Estimated by a model fitted to DFT

Calculations on I at a S site paired with In substituting for Mo in 2H-MoS2 with surrogate HSE06 yield a binding energy for I_S(+1) + In_Mo(-1) → I_S–In_Mo(0) of 0.58 eV.
With ML-estimated HSE06, we obtain for Zr on the Ga sublattice and one Cu atom in place of a host Ga atom side by side in zinc-blende GaAs in F-43m a binding energy (positive if they attract) (Fermi level at mid-gap) of 0.64 eV.